Neural-network predictions (not simulated directly).

With ML-DFT (r2SCAN), we obtain for TiTlVBi$_3$O$_8$ (P$\bar{3}$m1) an estimated band gap of 0.1 eV.

Calculations on Zr2Pd2AlBi (I-42d) with ML-DFT (r2SCAN) yield an estimated band gap of 0.6 eV.